Learned estimates of DFT results for known or invented materials (not simulated directly):

ML-DFT-HSE06 run on TlH3PS3F (P21/c) finished: high-frequency dielectric constant ε∞ = 3.89
ML-r2SCAN and r2SCAN+rVV10 run on SrTeS4 (I4_1/acd, no. 142) finished: high-frequency dielectric constant ε∞ = 6.23
ML-DFT-r2SCAN run on Ag2PdO3 (R3c) finished: high-frequency dielectric constant ε∞ = 13.1
ML-DFT-HSE06 run on TmAsS3 (Pnma, no. 62) finished: high-frequency dielectric constant ε∞ = 7.37
ML-r2SCAN+U and PBEsol+U run on Pr2CoMnO6 (P21/c) finished: high-frequency dielectric constant ε∞ = 7.45
ML-HSE06, on the structure from r2SCAN+U run on V2GdO4 (C2, no. 5) finished: HSE06 electronic dielectric constant = 5.90
ML-DFT-HSE06 run on Sr4Ge2SeS7 (P4mm, no. 99) finished: high-frequency dielectric constant ε∞ = 4.74
ML-r2SCAN+U and HSE06 run on BaFe2O4 (P-6m2) finished: high-frequency dielectric constant ε∞ = 4.27
ML-DFT-r2SCAN run on Rb3MnCrO8 (R3m) finished: high-frequency dielectric constant ε∞ = 3.06
ML-DFT-HSE06 run on Pt3PdS6O2 (Imma, no. 74) finished: high-frequency dielectric constant ε∞ = 10.5
ML-HSEsol run on Sn8TlCs4SeBr3Cl16 (P1, no. 1) finished: high-frequency dielectric constant ε∞ = 4.06
ML-r2SCAN+U and HSE06 run on Ti2NCl3O12 (I-42m, no. 121) finished: high-frequency dielectric constant ε∞ = 3.18
ML-DFT-HSE06 run on NaHg2(TeO3)2(OH)·H2O (P-1) finished: high-frequency dielectric constant ε∞ = 3.57
ML-DFT-HSE06 run on SnCoPtF6 (P312, no. 149) finished: high-frequency dielectric constant ε∞ = 3.04
ML-DFT-HSE06 run on CeKSe2 (R-3m, no. 166) finished: high-frequency dielectric constant ε∞ = 4.58
ML-DFT-r2SCAN run on Mg2Sr2Li2GeTe3 (P-3m1, no. 164) finished: electronic contribution to the dielectric constant from r2SCAN = 7.03